ZrNb3Zn (P3m1) was studied in ML-r2SCAN meta-GGA, where its formation energy per atom equals 0.00 eV per atom.
Ca3SrO4 (Cmmm) was studied in ML-r²SCAN+U, where its predicted energy gap equals 4.01 eV.
Within ML-DD-RSH-CAM, the S vacancy in Ag₂Al₂S₃Se (C2, #5) (remark: further charges may be stable) is found to have a (−1/0) charge transition level above the VBM of 2.95 eV.
Within ML-HSE06 hybrid DFT, Li on Mg's site in MgS (F-43m) (remark: further charges may be stable) is found to have a (−1/0) charge transition level above the VBM of 0.94 eV.
Zr (101̄0) on a Mg₃P₂ (110) substrate was studied in ML-r²SCAN+rVV10 (remark: this method failed a lab check), where its work of separation equals 2.32 J/m^2.
Within ML-r2SCAN meta-GGA, the (131) surface of GdTi2N4 (Cmcm) is found to have a surface energy per unit area of 1.32 J/m^2.
amorphous La57Se37Ta6 oxide was studied in ML-HSE06 hybrid DFT (remark: a learned potential made the glass), where its predicted electronic gap counting tail states equals 4.68 eV.
Within ML-r²SCAN+rVV10, NaTa(BO3)2 (R-3) is found to have a formation energy per atom of -2.78 eV per atom.
Within ML-r²SCAN with HSE06 band edges, Nb6C5 on AlGaN2(10-10) (remark: this method failed a lab check) is found to have an electron Schottky barrier of 1.63 eV.
The (221) surface of ErSb (Pm-3m) was studied in ML-r2SCAN meta-GGA, where its surface energy per unit area equals 0.44 J/m^2.
ScZr2Au2 (I4/mmm) was studied in ML-r2SCAN meta-GGA, where its predicted energy gap equals 0.00 eV.
CoZn₁₃ on a GaN (0001) substrate was studied in ML-r²SCAN with HSE06 band edges (remark: this method failed a lab check), where its electron Schottky barrier equals 1.07 eV.